a-SiO₂–Al₂O₃–P₂O₅ (85.7 mol% SiO₂, 12 mol% Al₂O₃, 2.3 mol% P₂O₅) was studied in ML-r2SCAN with HSE06's shift (remark: a learned potential made the glass; this method failed a lab check), where its predicted Tauc gap energy ET equals 7.0 eV. Within ML-r2SCAN+rVV10 with HSE06 band edges, Li on Ba's site in Ba3InSe4Br (I4/mcm) (remark: further charges may be stable) is found to have a (+/0) thermodynamic transition level above the valence band edge of 0.5 eV. Within ML-r²SCAN, a (0 1 0)-oriented surface of Cd₂Ge₂As₃P (#5) is found to have a surface energy per unit area of 0.6 J/m². Within an ML model of a dielectric-dependent hybrid+SOC, BaSnO3/K0.5Ag0.5Nb0.75Sb0.25O3 on PrScO3(001) (remark: this method failed a lab check) is found to have a conduction band offset Ec(K₀.₅Ag₀.₅Nb₀.₇₅Sb₀.₂₅O₃) − Ec(BaSnO₃) of 0.0 eV.